CsTlO2 (I-42d), (103) surface, from the bulk band edges
functional: ML-r2SCAN
VBM depth below vacuum: 4.8 eV